Surrogate-model predictions

Fd-3m ZrW2(111)/Fm-3m KBr(100) interface by ML-estimated r2SCAN+rVV10 (remark: this method failed a lab check: work of separation) → work of separation 0.73 J/m²
Fm-3m YP(100)/P-4m2 Ga2AsP(001) [zincblende (100)] interface by ML-estimated r2SCAN+rVV10 (remark: this method failed a lab check: work of separation) → work of separation 1.27 J/m²
Fm-3m Fe3Al(100)/Fm-3m MgO(100) interface by ML-estimated r2SCAN+rVV10 (remark: this method failed a lab check: work of separation) → work of separation 1.82 J/m²
Pm-3m ZrRh3(100)/Fm-3m KI(100) interface by ML-estimated r2SCAN+rVV10 (remark: this method failed a lab check: work of separation) → work of separation 0.79 J/m²
Fd-3m Ge(111)/Cmcm BaZnOS(110) interface by ML-estimated r2SCAN+rVV10 → work of separation 1.46 J/m²
I41/amd WB(001)/Pna21 ZnCl2(010) interface by ML-estimated r2SCAN+rVV10 (remark: this method failed a lab check: work of separation) → work of separation 0.88 J/m²
P4/nmm LaSF(001)/Aem2 Bi2TeO5(100) interface by ML-estimated r2SCAN+rVV10 → work of separation 0.49 J/m²
P-43m Cu3NbSe4(100) on I4/mmm Sr3Ti2O7(001) by ML-estimated r2SCAN+rVV10 → work of separation 0.94 J/m²
Co(0001) on Si3N4(0001) (β-silicon nitride structure) by ML-estimated r2SCAN+rVV10 (remark: this method failed its lab check) → work of separation 2.64 J/m²
Pnma PtSi(101)/P6/mmm YGa2(0001) interface by ML-estimated r2SCAN+rVV10 → work of separation 3.22 J/m²
Fm-3m Al(111)/Pnma GdScO3(110) interface by ML-estimated r2SCAN+rVV10 (remark: this method failed a lab check: work of separation) → work of separation 1.37 J/m²
Pnma LaAsTe(001)/P63/m Si3N4(10-10) interface by ML-estimated r2SCAN+rVV10 → work of separation 2.11 J/m²
F-43m GaN(110)/P-3m1 Tm2O2S(0001) interface by ML-estimated r2SCAN+rVV10 → work of separation 1.47 J/m²
Pm-3m NdHg(110) on I4/mmm TiGa3(112) by ML-estimated r2SCAN+rVV10 → work of separation 2.08 J/m²
Pm-3n Nb3Au(100)/Fm-3m NaCl(100) interface by ML-estimated r2SCAN+rVV10 (remark: this method failed a lab check: work of separation) → work of separation 0.63 J/m²
R-3m Sr2NI(10-14)/P-3m1 SrMg2As2(10-11) interface by ML-estimated r2SCAN+rVV10 → work of separation 0.85 J/m²